Surrogate-model predictions

{"compound": "ceria (CeO2)", "system": "substitutional C on the Ce site neighboring substitutional Sn on the Ce site", "method": "ML-HSE06", "remark": "shallow levels aren't counted", "(−3/−4) CTL above the VBM [eV]": 3.42}
{"compound": "monoclinic HfO2", "space_group": "P21/c", "system": "substitutional Te on the O site neighboring substitutional Y on the Hf site", "method": "ML-estimated HSE06", "remark": "shallow levels aren't counted", "(+5/+3) CTL above the VBM [eV]": 1.12}
{"compound": "w-AlN", "system": "substitutional O on the N site neighboring an interstitial Li atom", "method": "surrogate HSE06", "remark": "shallow levels aren't counted", "(+2/0) CTL above the VBM [eV]": 4.1}
{"compound": "beta-Si3N4", "system": "substitutional Nb on the Si site neighboring substitutional Ti on the Si site", "method": "estimated HSE06", "remark": "shallow levels aren't counted", "(−2/−3) CTL above the VBM [eV]": 5.63}
{"compound": "4H-SiC", "space_group": "P63mc", "system": "substitutional N on the C site neighboring substitutional Zn on the Si site", "method": "ML-estimated HSE06", "remark": "shallow levels aren't counted", "(0/−1) CTL above the VBM [eV]": 0.53}
{"compound": "rutile GeO2", "space_group": "P42/mnm", "system": "I on O's site next to La on Ge's site", "method": "ML-predicted HSE06", "remark": "shallow levels aren't counted", "(+2/+1) CTL above the VBM [eV]": 0.95}
{"compound": "cubic In2O3", "system": "substitutional S on the O site neighboring substitutional Y on the In site", "method": "ML-HSE06", "remark": "shallow levels aren't counted", "(+6/+4) CTL above the VBM [eV]": 0.67}
{"compound": "α-quartz SiO2", "space_group": "P3221", "system": "substitutional Br on the O site neighboring substitutional Hf on the Si site", "method": "ML-predicted HSE06", "remark": "shallow levels aren't counted", "(+2/+1) CTL above the VBM [eV]": 0.4}
{"compound": "A-La2O3", "system": "substitutional N on the O site neighboring substitutional Sc on the La site", "method": "ML-predicted HSE06", "remark": "shallow levels aren't counted", "(0/−1) CTL above the VBM [eV]": 2.3}
{"compound": "hexagonal BN", "system": "B-on-N antisite neighboring an interstitial Ni atom", "method": "ML-estimated HSE06", "remark": "shallow levels aren't counted", "(+2/+1) CTL above the VBM [eV]": 0.3}
{"compound": "ordered Hf0.5Zr0.5O2", "space_group": "Pc", "system": "substitutional Ag on the Zr site neighboring substitutional C on the O site, an ordered alloy", "method": "surrogate HSE06", "remark": "shallow levels aren't counted", "(−3/−5) CTL above the VBM [eV]": 3.91}
{"compound": "rutile TiO2", "space_group": "P42/mnm", "system": "substitutional Ag on the Ti site neighboring substitutional Sb on the Ti site", "method": "surrogate HSE06", "remark": "shallow levels aren't counted", "(+2/+1) CTL above the VBM [eV]": 0.23}
{"compound": "ZrSiO4", "space_group": "I41/amd", "system": "substitutional B on the Zr site neighboring substitutional Be on the Si site", "method": "ML-estimated HSE06", "remark": "shallow levels aren't counted", "(0/−1) CTL above the VBM [eV]": 1.26}
{"compound": "2H-WSe2", "system": "substitutional B on the W site neighboring substitutional Mo on the W site", "method": "ML-estimated HSE06", "remark": "shallow levels aren't counted", "(−1/−2) CTL above the VBM [eV]": 0.71}
{"compound": "rutile SnO2", "system": "substitutional B on the Sn site neighboring substitutional Nb on the Sn site", "method": "ML-estimated HSE06", "remark": "shallow levels aren't counted", "(+2/+1) CTL above the VBM [eV]": 0.21}
{"compound": "wurtzite BeO", "system": "substitutional Fe on the Be site neighboring the Be self-interstitial", "method": "ML-estimated HSE06", "remark": "shallow levels aren't counted", "(−3/−4) CTL above the VBM [eV]": 9.36}